formula & space group & method & wavelength of the reflectance dip [nm] \\
\hline
Ge$_6$Ag$_5$Ni & Immm, #71 & ML-r2SCAN meta-GGA & 466 \\